Machine-learning estimates, not calculations

rock-salt MgO, complex of F on the O sublattice and C occupying one Mg site at nearest-neighbour separation | ML-estimated HSE06 | reaction energy gain for C_Mg(-3) + F_O(+1) → C_Mg–F_O(-2) 2.38 eV
hexagonal La2O3 [P-3m1], Sc on the La site next to a Zn atom occupying a La site | ML-predicted HSE06 (remark: shallow levels aren't counted) | -1/-3 level relative to the VBM 4.83 eV
SiGe, ordered as zinc blende (the real alloy is random), Sb substituting for Si paired with interstitial Be | ML-predicted HSE06 | binding energy evaluated at the conduction band's bottom 0.22 eV
sphalerite ZnTe, nearest-neighbour configuration of Be at an interstitial site and an extra Be atom between lattice sites | ML-predicted HSE06 | stabilization energy of the pair in Be_i(0) + Be_i(+2) → Be_i–Be_i(+2) 0.74 eV
alpha-SnO, Ga-on-Sn substitution next to interstitial Cl | ML-HSE06 | pair binding energy for a Fermi level at mid-gap 0.75 eV
Y3Al5O12 [Ia-3d], Ge interstitial, q = -2, garnet | ML-estimated r2SCAN | hopping barrier for long-range diffusion 0.77 eV
bixbyite In2O3, complex of sulfur substituting for oxygen and interstitial copper | ML-HSE06 | neutral-state association energy 0.41 eV
bixbyite Y2O3, Si at a site normally held by Y directly beside the N interstitial | estimated HSE06 | binding energy (positive if they attract) (Si_Y(+1) + N_i(-1) → Si_Y–N_i(0)) 1.46 eV